(112)-oriented Y₃In₂Fe₃Ir₁₇ surface [P-4m2, #115] by ML-r²SCAN => work function 4.48 eV
Tl₃AgHg₄Se₆ [I2₁3, #199] by ML-r2SCANh => formation energy -0.34 eV per atom
MoY₃ [P4/mmm, #123] by ML-HSE06 => predicted band gap 0.00 eV
amorphous B62Cu29Al9 oxynitride with 35% N by ML-r2SCAN+rVV10 (remark: a learned potential made the glass) => formation energy -1.66 eV/atom
InAs/InAlSb (In fraction 0.5) heterojunction, strained to In₀.₃₇₅Al₀.₆₂₅Sb (001) by ML-HSE06 + SOC (remark: this method failed a lab check) => hole barrier from the first layer into the second -0.21 eV
70.4GeO₂-16.3ZrO₂-11.2TiO₂-2Bi₂O₃ glass (mol%) by ML-r²SCAN (remark: a learned potential made the glass) => static dielectric constant 9.2
amorphous Ga21Si11Te54Se14 by ML-r2SCAN+rVV10 (remark: a learned potential made the glass) => density 4.86 g/cm³
CuAlSe₂(101) on top of PbS(100) by ML-r2SCAN+rVV10 with HSE06 band edges => valence offset (film less substrate) -0.42 eV
55HfO₂-45SiO₂ glass (mol%) by ML-r2SCAN+rVV10 (remark: a learned potential made the glass) => formation energy -3.34 eV/atom
LiB13C2 [Imma], Al on C's site by ML-r2SCAN with HSE06 band edges (remark: further charges may be stable) => transition level above valence band (+1/0) 1.30 eV
Na₀.₅Ag₀.₅NbO₃/Ba₀.₅Pb₀.₅TiO₃ heterojunction, strained to Ba₀.₅Sr₀.₅TiO₃ (001) by an ML model of a dielectric-dependent hybrid + SOC (remark: this method failed a lab check) => hole barrier from the first layer into the second -0.35 eV
crystalline MoRu deposited on a-HfO₂ by ML-r²SCAN (remark: a learned potential made the glass; this method failed a lab check) => effective work function 4.21 eV
(112)-oriented Li₃Cr₂Sn₃SbTe₉ surface [P4/mmm, #123] by ML-r2SCAN+rVV10 => surface energy 0.44 J/m²
Zr₂SiN₄ [Pmma, #51] by ML-r²SCAN => shear modulus 125 GPa
(102)-oriented CsNaCaI₄ surface [Pnma, #62] by ML-r2SCAN+rVV10 => surface energy 0.24 J/m²
amorphous SiO₂/HfO₂ stack with an oxide layer whose cations are 75% strontium and 25% lithium by ML-r²SCAN (remark: a learned potential made the glass; this method failed a lab check; the HfO2 is largely crystalline) => threshold shift -1.135 V